Estimated by a model fitted to DFT

ML-estimated r²SCAN+rVV10 run on cubic HfC(100)/monoclinic Ni3Sn4(20-1) finished: work of separation = 1.67 J/m²
ML-estimated r²SCAN+rVV10 run on MgCu2-type YNi2(110)/tetragonal NbAs(001) finished: work of separation = 4.32 J/m²
ML-estimated r²SCAN+rVV10 run on tetragonal YSi2(001)/cubic IrP3(100) (remark: this method failed a lab check: work of separation) finished: work of separation = 2.01 J/m²
ML-estimated r²SCAN+rVV10 run on hexagonal WC(10-10)/cubic InP(110) (remark: this method failed a lab check: work of separation) finished: work of separation = 1.59 J/m²
ML-estimated r²SCAN+rVV10 run on cubic LaNi2(111)/orthorhombic OsP2(010) (remark: this method failed a lab check: work of separation) finished: work of separation = 2.93 J/m²
ML-estimated r²SCAN+rVV10 run on cubic CoSi(100)/orthorhombic LaAsTe(101) (remark: this method failed a lab check: work of separation) finished: work of separation = 1.07 J/m²
ML-estimated r²SCAN+rVV10 run on ε-Ni3N(0001)/FeB-type ZrGe(001) finished: work of separation = 3.43 J/m²
ML-estimated r²SCAN+rVV10 run on hexagonal TaB2(0001)/cubic PdCu3(111) finished: work of separation = 4.44 J/m²